The (0001) facet of SrCu3Ga2 (P6/mmm) was studied in ML-r2SCAN, where its E_surf equals 1.07 J/m2. Within ML-r2SCAN, the (102) facet of NaC4 (Immm) is found to have an E_surf of 0.36 J/m2. The (010) surface of HfSc3N (Pmn21) was studied in ML-r2SCAN, where its electron work function equals 3.17 eV. CuAu3Si2 (C2/m) was studied in ML-r2SCAN, where its predicted bandgap equals 0.00 eV. a NdHg(111) contact to BaHfN2(001) was studied in ML-r2SCAN+rVV10 with HSE06 band edges (remark: this method failed a lab check; 4f levels left out), where its barrier height ΦBn equals 0.23 eV. BaMnMg2Sn (I4mm) was studied in ML-r2SCAN, where its plasma energy ħω_p equals 2.63 eV. BaMn8Sn2BMoPt8 (P4/nmm) was studied in ML-r2SCAN, where its plasma energy ħω_p equals 2.44 eV. Within ML-r2SCAN+rVV10 with HSE06 band edges, GdTaO4(11-1) on a CaS(100) substrate (remark: 4f levels left out) is found to have a valence band step from CaS to GdTaO4 of -2.28 eV. Within ML-HSE06+SOC, GaAs/AlAs0.375Sb0.625 on InP(001) (remark: this method failed a lab check) is found to have a conduction band step from GaAs to AlAs0.375Sb0.625 of 0.65 eV. Within ML-r2SCAN, Ti2O2(CO3) (C2/c) (remark: without LO-TO splitting) is found to have a highest optical phonon frequency at Γ of 1626 cm⁻¹. Within ML-HSE06, ordered CuAlTe0.5S1.5 (C2) is found to have a predicted bandgap of 2.40 eV. amorphous ITO (In:Sn = 74:26) was studied in ML-r2SCAN+rVV10 (remark: a learned potential made the glass), where its ρ equals 6.82 g cm⁻³. amorphous Si-Y-O (cation ratio Si:Y = 87:13) was studied in ML-r2SCAN (remark: a learned potential made the glass), where its predicted band gap Eg including band-tail states equals 4.94 eV. Within ML-r2SCAN+U, dibarium ferrite (Ba2Fe2O5) (Cmcm) (at 300 K) is found to have an isotopically pure κph of 2.43 W/m-K. Within ML-r2SCAN, LiSr3Ti5Ta3O21 (Cmc21) is found to have an electronic contribution to the dielectric constant from r2SCAN of 5.13. Ba3Ce2Fe2Sb2O12 (C2/m) (at 300 K) was studied in ML-r2SCAN+U, where its isotopically pure κph equals 1.95 W/m-K. R-3c GaF3(10-14) on Cmcm BaZnOS(110) was studied in ML-r2SCAN+rVV10 with HSE06 band edges, where its valence band step from BaZnOS to GaF3 equals -5.24 eV. Within ML-r2SCAN, G-phase Mg6Ni16Si7 is found to have a bulk modulus B0 of 164 GPa. Sc7Ti5N9 (P-4c2) was studied in ML-r2SCAN, where its predicted bandgap equals 0.00 eV. Within ML-r2SCAN, amorphous SiAlON (24.6 at.% Si, 14.5 at.% Al, 40.8 at.% O and 20.1 at.% N) (remark: a learned potential made the glass) is found to have a formation energy per atom of -2.28 eV/atom. Au2InGaTe4 (I222) was studied in ML-r2SCAN (remark: without LO-TO splitting), where its highest optical phonon frequency at Γ equals 219 cm⁻¹. Within ML-HSE06, VP4O12 (Pbcn) is found to have a predicted bandgap of 3.05 eV. Within ML-r2SCAN with HSE06 band edges, a substitutional Ti impurity at the Lu site in LuBiO3 (C2/c) (remark: further charges may be stable) is found to have an ε(+/0) − Ev of 3.17 eV. CuAl on CdZnTe2(001) was studied in ML-r2SCAN with HSE06 band edges (remark: this method failed a lab check), where its barrier height ΦBn equals 0.52 eV.